Estimated by a model fitted to DFT

| Formula | Space group | System | Theory | Remark | Result |
|---|---|---|---|---|---|
| crystalline InGaZnO4, with Ga and Zn ordered in rows | - | As_O-Li_Zn pair | ML-HSE06 | shallow levels aren't counted | 0/-1 ionization level above the VBM 2.38 eV |
| germanium | - | 1NN complex of a single Cl interstitial with a single Li interstitial | estimated HSE06 | shallow levels aren't counted | E(+2/+1) − E_VBM 0.37 eV |
| quartz-type GeO2 | - | La substituting for Ge as a nearest neighbour of Y on the Ge sublattice | ML-estimated HSE06 | shallow levels aren't counted | ε(-1/-2) above the valence band maximum 3.05 eV |
| cubic BN | - | Mn interstitial beside Ga on the N site | ML-estimated HSE06 | shallow levels aren't counted | (+1/0) level measured from the valence band maximum 3.28 eV |
| bulk 2H-WSe2 | - | In_W-Co_i complex | ML-HSE06 | shallow levels aren't counted | location of ε(0/-1) above the valence band edge 0.24 eV |
| ZnS | F-43m | interstitial Sb atoms with charge +1, zinc-blende | surrogate HSE06 | - | kinetic barrier to long-range diffusion 0.8 eV |
| rock-salt MgO | - | fluorine in place of one oxygen atom paired with tellurium at an oxygen site | surrogate HSE06 | - | neutral complex dissociation energy 0.36 eV |
| bixbyite Sc2O3 | - | mobile interstitial S in charge state -2 | estimated HSE06 | - | hopping barrier for long-range diffusion 1.83 eV |
| hexagonal La2O3 | - | Fe_i defect adjacent to the Cl_O substitutional defect | ML-predicted HSE06 | shallow levels aren't counted | thermodynamic charge transition level (+5/+4) from the valence band 0.78 eV |
| monoclinic HfO2 | P21/c | Na-on-Hf substitution directly beside a single Ta atom replacing Hf | ML-predicted HSE06 | shallow levels aren't counted | ε(0/-2) above the valence band maximum 1.39 eV |
| HfZrO4 | Pc | P on Hf's site next to Sr on Hf's site, an ordered alloy | surrogate HSE06 | - | binding energy (positive if they attract) (P_Hf(-1) + Sr_Hf(-2) → P_Hf–Sr_Hf(-3)) 0.23 eV |
| sphalerite ZnSe | - | nearest-neighbour configuration of a vacant Zn site and Ta substituting for Zn | ML-HSE06 | - | energy released by the reaction Ta_Zn(+1) + v_Zn(-2) → Ta_Zn–v_Zn(-1) 0.86 eV |
| monoclinic ZrO2 | - | Nb on Zr's site next to Nb on Zr's site | surrogate HSE06 | shallow levels aren't counted | thermodynamic charge transition level (+1/0) from the valence band 3.78 eV |
| wurtzite GaN | - | Hf on Ga's site next to interstitial F | ML-estimated HSE06 | shallow levels aren't counted | +1/0 thermodynamic level (from VBM) 0.23 eV |
| diamond cubic Si | Fd-3m | vacancy of Si next to interstitial Na | ML-estimated HSE06 | - | defect-pair binding energy for v_Si(-1) + Na_i(+1) → v_Si–Na_i(0) 1.02 eV |
| wurtzite ZnO | - | boron at a zinc site next to a zinc vacancy | estimated HSE06 | - | charge-conserving binding energy for B_Zn(+1) + v_Zn(-1) → B_Zn–v_Zn(0) 1.09 eV |
| 4H-SiC | P63mc | substitutional O on the C site in the first coordination shell of substitutional Cu on the Si site | surrogate HSE06 | - | charge-neutral pair binding energy 5.83 eV |
| ZnTe | F-43m | Fe on interstitial sites with charge +2, zinc-blende | ML-predicted r2SCAN | - | activation energy for migration 0.66 eV |
| bixbyite In2O3 | - | Sc substituting for In with Fe occupying one In site as its nearest neighbour | ML-estimated HSE06 | shallow levels aren't counted | depth of the 0/-1 level below the CBM 0.1 eV |
| wurtzite AlN | No. 186 | As-on-N substitution complexed with the vanadium interstitial | ML-HSE06 | shallow levels aren't counted | transition level above valence band (+2/+1) 2.78 eV |
| alpha-quartz SiO2 | P3221 | nearest-neighbor pair of a V_Si vacancy and a boron atom occupying a silicon site | ML-estimated HSE06 | - | energy released by the reaction B_Si(-1) + v_Si(-2) → B_Si–v_Si(-3) -0.6 eV |
| corundum (Al2O3) | - | Ni at an interstitial site directly beside Na at a site normally held by Al | surrogate HSE06 | - | pair binding energy (Na_Al(-2) + Ni_i(0) → Na_Al–Ni_i(-2)) 0.48 eV |
| β-Ga2O3 | C2/m | 1NN complex of a single Hf atom replacing Ga with Ta occupying one Ga site | estimated HSE06 | shallow levels aren't counted | ε(+2/+1) − E_V 3.41 eV |
| InP | F-43m | Nb substituting In and migrating via a In vacancy in charge state -1, zinc-blende | ML-predicted r2SCAN | - | kinetic barrier to long-range diffusion 1.76 eV |